Machine-learning estimates, not calculations

Calculations on the interface between CuAu(101) and CaCO₃(101̄4) with ML-estimated r²SCAN+rVV10 (remark: this method failed a lab check: a work of adhesion's change between two substrates) yield a work of separation of 0.64 J/m².